Neural-network predictions for known or invented materials (not first-principles results):

ML-r²SCAN+rVV10 run on SrMoO4(001) with a V(110) overlayer (remark: this method failed a lab check) finished: work of separation = 2.5 J/m²
ML-r²SCAN+rVV10 run on LaScO3(100) with a RuAl(110) overlayer (remark: this method failed a lab check) finished: work of separation = 1.6 J/m²
ML-r²SCAN+rVV10 run on N-ended tungsten carbide-type TaN(10−12) with a Ca(111) overlayer (remark: this method failed a lab check) finished: work of separation = 2.4 J/m²
ML-r²SCAN+rVV10 run on Ta2B(101) with a Ti(0001) overlayer (remark: this method failed a lab check) finished: work of separation = 4.9 J/m²
ML-r²SCAN+rVV10 run on VN(110) with a Ca(111) overlayer (remark: this method failed a lab check) finished: work of separation = 2.7 J/m²
ML-r²SCAN+rVV10 run on AgMg(110) on OsO2(110) (rutile structure) (remark: this method failed a lab check) finished: work of separation = 2.6 J/m²
ML-r²SCAN+rVV10 run on OsO2(110) with a Na(110) overlayer (remark: this method failed a lab check) finished: work of separation = 2.2 J/m²
ML-r²SCAN+rVV10 run on Re(0001) on Zr-ended CaZrO3(010) (orthorhombic perovskite structure) (remark: this method failed a lab check) finished: work of separation = 1.7 J/m²
ML-r²SCAN+rVV10 run on BaO(110) with a Fe(110) overlayer (remark: this method failed a lab check) finished: work of separation = 1.5 J/m²
ML-r²SCAN+rVV10 run on MoB(110) with a Ni(111) overlayer (remark: this method failed a lab check) finished: work of separation = 4.3 J/m²
ML-r²SCAN+rVV10 run on Ta(110) on Mo5Si3(101) (W5Si3 structure) (remark: this method failed a lab check) finished: work of separation = 4.9 J/m²
ML-r²SCAN+rVV10 run on Sn-ended SrSnO3(010) with a W(110) overlayer (remark: this method failed a lab check) finished: work of separation = 3.1 J/m²
ML-r²SCAN+rVV10 run on YOF(0001) with a Na(110) overlayer (remark: this method failed a lab check) finished: work of separation = 0.3 J/m²
ML-r²SCAN+rVV10 run on Ni2B(101) with a TiN(001) overlayer (remark: this method failed a lab check) finished: work of separation = 2.7 J/m²
ML-r²SCAN+rVV10 run on Pd(001) on Si-ended CoSi(111) (FeSi structure) (remark: this method failed a lab check) finished: work of separation = 4.0 J/m²
ML-r²SCAN+rVV10 run on tetragonal zirconia-type ZrO2(001) with a CuZn(110) overlayer (remark: this method failed a lab check) finished: work of separation = 0.8 J/m²
ML-r²SCAN+rVV10 run on Ta(110) on Ga2O3(0001) (corundum structure) (remark: this method failed a lab check) finished: work of separation = 2.3 J/m²
ML-r²SCAN+rVV10 run on Ti2N(111) with a Pd(111) overlayer (remark: this method failed a lab check) finished: work of separation = 4.0 J/m²
ML-r²SCAN+rVV10 run on graphite-type C(0001) with a Pt(001) overlayer (remark: this method failed a lab check) finished: work of separation = 0.6 J/m²
ML-r²SCAN+rVV10 run on C54-type TiSi2(111) with a Ni(001) overlayer (remark: this method failed a lab check) finished: work of separation = 4.3 J/m²
ML-r²SCAN+rVV10 run on Co(0001) on Nb-ended NbB2(0001) (aluminium diboride structure) (remark: this method failed a lab check) finished: work of separation = 5.2 J/m²
ML-r²SCAN+rVV10 run on Rh(001) on Re-ended ReB2(0001) (rhenium diboride structure) (remark: this method failed a lab check) finished: work of separation = 5.9 J/m²
ML-r²SCAN+rVV10 run on bixbyite-type In2O3(110) with a Cu(111) overlayer (remark: this method failed a lab check) finished: work of separation = 1.6 J/m²
ML-r²SCAN+rVV10 run on rock salt-type TaN(001) with a Pd(111) overlayer (remark: this method failed a lab check) finished: work of separation = 3.8 J/m²
ML-r²SCAN+rVV10 run on Na(110) on Hf-ended SrHfO3(010) (orthorhombic perovskite structure) (remark: this method failed a lab check) finished: work of separation = 0.8 J/m²
ML-r²SCAN+rVV10 run on zinc blende-type BN(110) with a Co(0001) overlayer (remark: this method failed a lab check) finished: work of separation = 2.0 J/m²
ML-r²SCAN+rVV10 run on Y2SiO5(001) with a Nb(110) overlayer (remark: this method failed a lab check) finished: work of separation = 1.4 J/m²
ML-r²SCAN+rVV10 run on Pd2Si(10−11) with a Rh(111) overlayer (remark: this method failed a lab check) finished: work of separation = 3.5 J/m²
ML-r²SCAN+rVV10 run on Sn-ended SrSnO3(010) with a K(110) overlayer (remark: this method failed a lab check) finished: work of separation = 1.5 J/m²
ML-r²SCAN+rVV10 run on MgCO3(10−14) with an Ir(001) overlayer (remark: this method failed a lab check) finished: work of separation = 0.7 J/m²
ML-r²SCAN+rVV10 run on Sn-ended CaSnO3(010) with a NiAl(110) overlayer (remark: this method failed a lab check) finished: work of separation = 2.0 J/m²
ML-r²SCAN+rVV10 run on W2C(111) with a Ni(111) overlayer (remark: this method failed a lab check) finished: work of separation = 4.0 J/m²